Formula & Symmetry & Method & Electronic DOS at the Fermi energy [per eV per atom] \\
\hline
Mo1 Rh2 V5 & Amm2, no. 38 & ML-r2SCAN & 0.85 \\
Ca15 Co4 Pt8 Sc5 & Fmmm, no. 69 & ML-r2SCAN & 0.458 \\